{"formula": "Ge10H12Cl2O4", "sg": "P21/c", "xc": "ML-r2SCAN+rVV10 shifted to the HSE06 gap", "optical anisotropy Δn (589 nm)": 0.145}
{"formula": "YGeB", "sg": "P4/nmm", "xc": "ML-r2SCAN+rVV10", "total DOS at the Fermi energy [per eV per atom]": 0.244}
{"formula": "LaSc2GaN4", "sg": "P4mm", "xc": "ML-r²SCAN", "second-order elastic constant C33 [GPa]": 234}
{"formula": "Fd-3m C(100) on F-43m AlSb(100), fit 2", "xc": "ML-r2SCAN+rVV10 with HSE06 band edges", "CBM of C relative to AlSb [eV]": 3.08}
{"formula": "SrLuHO2", "sg": "P1", "xc": "ML-r²SCAN", "magnetic moment [Bohr magnetons per atom]": 0.000}
{"formula": "CaSO4", "sg": "Cmcm", "case": "Hf on Ca's site, in the growth that favours it most", "xc": "ML-r2SCAN with HSE06 band edges", "remark": "further charges may be stable", "formation energy E_f of the defect with charge -1 for a Fermi level at the top of the valence band [eV]": 10.15}
{"formula": "CaLaPtCu", "sg": "Amm2", "xc": "ML-r²SCAN", "estimated fundamental gap including spin–orbit effects [eV]": 0.00}
{"formula": "Rb4GeSiO6", "sg": "Cm", "xc": "ML-r²SCAN", "second-order elastic constant C33 [GPa]": 69}
{"formula": "AlSiTe", "sg": "R-3m", "xc": "ML-HSE", "electronic polarizability [Å³ per formula unit]": 13.6}
{"formula": "Ta4TiNbC4", "sg": "I4/mmm", "xc": "ML-r²SCAN", "longitudinal wave velocity [km s⁻¹]": 6.38}
{"formula": "Na2BP13H13", "sg": "P21/c", "xc": "ML-r²SCAN", "IIR of the strongest band [km/mol]": 548}
{"formula": "Ag2NiGeS4", "sg": "P2/c", "xc": "ML-r2SCAN shifted to the HSE06 gap", "estimated E_onset − Eg [eV]": 0.206}